Estimates for ideal, clean interfaces

ML-predicted r2SCAN+rVV10 predicts that tetragonal CuAu(110) on top of orthorhombic red lead (110) (remark: this method failed a lab check: work of separation) has an interface separation energy of 1 J m-2.

ML-predicted r2SCAN+rVV10 gives tetragonal cobalt distannide (110) on top of trigonal Ti3O(10-10) an interface separation energy of 3.2 J m-2.

ML-predicted r2SCAN+rVV10 predicts that Cmcm ScSi(010) on P4/mbm Hf3Ge2(110) has an interface separation energy of 2.7 J m-2.

ML-predicted r2SCAN+rVV10 gives orthorhombic K2PtS2(011) on top of orthorhombic LaOS(201) an interface separation energy of 0.5 J m-2.

ML-predicted r2SCAN+rVV10 gives tetragonal tin(101) on top of cubic potassium hexachloroplatinate (111) (remark: this method failed a lab check: work of separation) an interface separation energy of 0.4 J m-2.

ML-predicted r2SCAN+rVV10 gives orthorhombic Zr3AlN(001) on top of orthorhombic Ag3Sn(001) an interface separation energy of 2.3 J m-2.

ML-predicted r2SCAN+rVV10 gives tetragonal molybdenum dioxide (001) on top of γ-Ni(100) an interface separation energy of 2.6 J m-2.

ML-predicted r2SCAN+rVV10 gives Cmcm BaPdS2(010) on P212121 BaGeO3(001) an interface separation energy of 0.8 J m-2.

ML-predicted r2SCAN+rVV10 predicts that P63/mmc MoS2(0001) on Fm-3m Ar(111) has an interface separation energy of 0.1 J m-2.

ML-predicted r2SCAN+rVV10 gives tetragonal tungsten disilicide (101) on top of orthorhombic BaAg2(112) an interface separation energy of 2.1 J m-2.

ML-predicted r2SCAN+rVV10 predicts that nickel germanide (011) with a nickel(001) overlayer (remark: this method has passed no lab check, and failed one on pairs that react) has a work of interfacial separation per unit area of 3.3 J m-2.

ML-predicted r2SCAN+rVV10 gives P63/mmc Ru(0001) on Pm-3m MgAg(111) an interface separation energy of 2.9 J m-2.

ML-predicted r2SCAN+rVV10 predicts that orthorhombic rhodium(III) oxide (100) on top of orthorhombic cadmium diphosphide (100) has an interface separation energy of 1.8 J m-2.

ML-predicted r2SCAN+rVV10 predicts that body-centered cubic niobium(100) on top of tetragonal Ta2Se(001) has an interface separation energy of 2.2 J m-2.

ML-predicted r2SCAN+rVV10 gives 4H-structured silicon carbide (10−10) with a gallium(010) overlayer (remark: this method failed its lab check) a work of interfacial separation per unit area of 2.9 J m-2.

ML-predicted r2SCAN+rVV10 gives calcium fluoride (111) with a beryllium(0001) overlayer (remark: this method failed a lab check: a work of adhesion's change between two substrates) a work of interfacial separation per unit area of 0.4 J m-2.